PdCaBaO3 (C2/m, #12) | ML-r²SCAN | conduction-band effective mass 0.5 m₀